Machine-learning estimates, not calculations

Task: estimate the ML-estimated HSE06 result for the nearest-neighbour configuration of substitutional C on the O site and Re substituting for Hf in monoclinic HfO2 (space group P21/c).
Answer: energy released by the reaction C_O(+2) + Re_Hf(+1) → C_O–Re_Hf(+3) 1.13 eV